Machine-learning estimates, not calculations

- P42/mnm CoGa3 (001) on top of Im-3m Cs (100): ML-predicted r2SCAN+rVV10 work of separation 1.25 J/m²
- Fm-3m Pt (100) on top of Pnma Ni2Ge (101): ML-predicted r2SCAN+rVV10 work of separation 3.97 J/m²
- Pm-3m Po (100) on top of Pm-3m HfRu (100): ML-predicted r2SCAN+rVV10 work of separation 2.76 J/m²
- Pnma Ru2Si(010) on Pnma Cr3C2(001): ML-predicted r2SCAN+rVV10 work of separation 5 J/m²
- Pb (111) on a MgSiN2 (100) substrate: ML-predicted r2SCAN+rVV10 (remark: this method failed its lab check) work of separation 0.97 J/m²
- Fm-3m Al (110) on top of C2/c LuNbO4 (22-1): ML-predicted r2SCAN+rVV10 (remark: this method failed a lab check: work of separation) work of separation 1.01 J/m²
- P63/mmc Dy (10-10) on top of Fm-3m PtIn2 (111): ML-predicted r2SCAN+rVV10 work of separation 2.38 J/m²
- P63/mcm Sc5Ge3 (10-10) on top of Pnnm InS (100): ML-predicted r2SCAN+rVV10 (remark: this method failed a lab check: work of separation) work of separation 2.56 J/m²
- P63/mmc AlTi4N3 (0001) on top of P-3m1 Ge2As2Te5 (0001): ML-predicted r2SCAN+rVV10 (remark: this method failed a lab check: work of separation) work of separation 2.41 J/m²
- Pm-3m ThTe(110) on Fd-3m C(111): ML-predicted r2SCAN+rVV10 (remark: this method failed a lab check: work of separation) work of separation 3.68 J/m²
- Fd-3m LaMg2 (110) on top of Fm-3m HfO2 (110): ML-predicted r2SCAN+rVV10 (remark: this method failed a lab check: work of separation) work of separation 2.01 J/m²
- Pnma Ca3SiO (100) on top of C2/c SrGa4O7 (001): ML-predicted r2SCAN+rVV10 work of separation 2.17 J/m²
- P63/mmc MgMoN2 (10-10) on top of Pn-3m Cu2O (111): ML-predicted r2SCAN+rVV10 work of separation 1.61 J/m²
- Pm-3m TiIr3(110) on P4/mmm TiAlN2(110) [rock salt (100)]: ML-predicted r2SCAN+rVV10 work of separation 3.14 J/m²
- I-42d MgSiAs2 (110) on top of I-42d CuGaSe2 (110): ML-predicted r2SCAN+rVV10 work of separation 0.62 J/m²
- Pmmn Cu3Sn (001) on top of P63/mmc SrAgP (10-10): ML-predicted r2SCAN+rVV10 (remark: this method failed a lab check: work of separation) work of separation 1.18 J/m²
- Pmmn RuB2 (001) on top of Pm-3m FeRh (110): ML-predicted r2SCAN+rVV10 work of separation 3.91 J/m²
- R-3c LaCuO3 (01-12) on top of I4/mcm AgAuF4 (100): ML-predicted r2SCAN+rVV10 (remark: this method failed a lab check: work of separation) work of separation 1.73 J/m²
- P-31m Ta2N (10-10) on top of Cmc21 Gd3GaO6 (110): ML-predicted r2SCAN+rVV10 (remark: this method failed a lab check: work of separation) work of separation 2.27 J/m²
- Im-3m Nb (111) on top of P4/nmm BiOCl (001): ML-predicted r2SCAN+rVV10 (remark: this method failed a lab check: work of separation) work of separation 1.1 J/m²
- Pm-3n Nb3Sn (100) on top of Pm-3m YbIn (100): ML-predicted r2SCAN+rVV10 work of separation 2.99 J/m²
- Pnma SnSe (100) on top of P42/mnm TiO2 (101): ML-predicted r2SCAN+rVV10 work of separation 0.43 J/m²
- Fm-3m Pt (110) on top of R-3m RbLuSe2 (10-11): ML-predicted r2SCAN+rVV10 (remark: this method failed a lab check: work of separation) work of separation 1.33 J/m²
- I4/mmm Gd2BiO2(001) on P-1 CaGe2O5(010): ML-predicted r2SCAN+rVV10 (remark: this method failed a lab check: work of separation) work of separation 2.22 J/m²
- Pbam Ru5Si3(100) on P63/mmc Cd(0001): ML-predicted r2SCAN+rVV10 work of separation 2.38 J/m²
- Pm-3m PrB6(111) on P-3m1 NiTe2(0001): ML-predicted r2SCAN+rVV10 work of separation 0.68 J/m²
- R-3c IrF3 (0001) on top of C2/m As2Te3 (001): ML-predicted r2SCAN+rVV10 work of separation 1.36 J/m²
- Pm-3m Ti3AlN (110) on top of F-43m InP (100): ML-predicted r2SCAN+rVV10 (remark: this method failed a lab check: work of separation) work of separation 3.65 J/m²
- Cmcm Sr2Ta2O7 (010) on top of Pm-3m BaSnO3 (100): ML-predicted r2SCAN+rVV10 work of separation 1.23 J/m²
- I4/m Hf5Te4 (110) on top of F-43m HfPdSn (110): ML-predicted r2SCAN+rVV10 (remark: this method failed a lab check: work of separation) work of separation 1.62 J/m²
- Pm-3m PrHg(110) on Cmcm NiB(010): ML-predicted r2SCAN+rVV10 work of separation 2.43 J/m²
- I4/mmm TiGa3 (001) on top of P63/mmc Nb2GaC (0001): ML-predicted r2SCAN+rVV10 work of separation 4.44 J/m²